Estimated by a model fitted to DFT

## I41/a SrWO4(112) on Cmcm La3TaO7(110)
ML-predicted r²SCAN+rVV10 results
W_sep: 1.3 J m⁻²